1. non-crystalline 68.8SiO2·15.9La2O3·11.5Ta2O5·3.8TiO2: an ML model of a learned potential density 4.35 g/cm³
2. CuTcO4 in Cmcm: ML-DFT (r2SCAN) hole mass 1.83 m_e